Surrogate-model predictions

According to ML-predicted r²SCAN+rVV10, a HfB12 (110) (Fm-3m)/ThRh3 (110) (Pm-3m) stack has a work of interfacial separation of 5.72 J m-2. At the ML-predicted r²SCAN+rVV10 level, a WN (10-10) (P-6m2)/DyNiSb (100) (F-43m) stack (remark: this method failed a lab check: work of separation) shows a work of interfacial separation of 2.08 J m-2. According to ML-predicted r²SCAN+rVV10, a Ti3Al (10-10) (P63/mmc)/TiGa3 (101) (I4/mmm) stack has a work of interfacial separation of 3.78 J m-2. According to ML-predicted r²SCAN+rVV10, a BaPd (111) (Cmcm)/Sr2NBr (10-11) (R-3m) stack (remark: this method failed a lab check: work of separation) has a work of interfacial separation of 0.51 J m-2. According to ML-predicted r²SCAN+rVV10, a Tc (10-10) (P63/mmc)/B6O (10-11) (R-3m) stack (remark: this method failed a lab check: work of separation) has a work of interfacial separation of 3.88 J m-2. According to ML-predicted r²SCAN+rVV10, a Bi (01-12) (R-3m)/LaMg (110) (Pm-3m) stack has a work of interfacial separation of 1.74 J m-2. According to ML-predicted r²SCAN+rVV10, Pt (001)/Mo-terminated MoB2 (0001) (remark: this method has passed no lab check, and failed one on pairs that react) has a work of separation (WoS) of 5.94 J m-2. According to ML-predicted r²SCAN+rVV10, a Ti2C (100) (Fd-3m)/TaN (10-10) (P-6m2) stack has a work of interfacial separation of 2.5 J m-2. At the ML-predicted r²SCAN+rVV10 level, a NdS (100) (Fm-3m)/Co2FeAl (111) (Fm-3m) stack shows a work of interfacial separation of 2.15 J m-2. At the ML-predicted r²SCAN+rVV10 level, a BaAg5 (10-10) (P6/mmm)/TaN (11-20) (P-62m) stack shows a work of interfacial separation of 1.82 J m-2. According to ML-predicted r²SCAN+rVV10, an YSi2 (001) (I41/amd)/CoAl2O4 (100) (Fd-3m) stack (remark: this method failed a lab check: work of separation) has a work of interfacial separation of 1.96 J m-2. According to ML-predicted r²SCAN+rVV10, R-3m RbHoO2(0001) on Pnnm OsP2(001) has a work of interfacial separation of 0.48 J m-2.